Source of all values: a machine-learned model estimating the named method's output, not calculations or measurements. Some random noise has been added.

The ML-estimated HSE06 number for the stepwise interstitial binding energy of the Zn interstitial added to a vacant site bordered by two B in substitutional positions in germanium (remark: all defects neutral) is 4.65 eV.
Result for an interface between amorphous TiZrO4 and Ge(001) containing one Bi atom in place of a host Ge atom (remark: an idealized interface; a learned potential made the glass), ML-estimated r2SCAN level, segregation energy (negative when the best interface site is more stable than a site inside the semiconductor): -0.4 eV.
For the segregation energy of the Mo_i defect placed at the TiSi2 (C54)-on-SiGe(110) interface (remark: an idealized interface), ML-estimated r2SCAN yields -1.7 eV.
The ML-estimated r2SCAN number for the segregation energy (energy change on moving the dopant from inside the semiconductor to its most stable interface site) of a single Nb interstitial placed at the NiSi2 (fluorite type)-on-Si(110) interface (remark: an idealized interface) is -2.5 eV.
At the ML-estimated HSE06 level, the neutral-pair binding energy for the Hf_i defect and Se at a site normally held by N in adjacent positions in the GaN lattice is about -0.4 eV.
With ML-estimated HSE06, the interstitial binding energy (relative to the existing neutral cluster and a distant neutral interstitial, positive if bound) for the complex formed when an extra Cr atom between lattice sites joins a vacancy with two Sn on neighbouring lattice sites in Si is about 2.30 eV.
Question: For In(101) on 4H-type SiC(11-20) with 1.9 Zr atoms per square nanometre trapped beneath the film (remark: not checked against measurements), what is the work of separation in ML-estimated r2SCAN? Answer: 1.73 J/m².
What does ML-estimated HSE06 give for the sequential binding energy (energy with which the preformed neutral cluster holds one further neutral interstitial) of interstitial N bound to the dopant-decorated vacancy S4V in Ge (Fd-3m)? 1.33 eV.
For reference, the ML-estimated r2SCAN interfacial dopant segregation energy for a single Bi atom replacing Ge located at the Ge(111)/Pd2Ge boundary (remark: an idealized interface) is -1.6 eV.
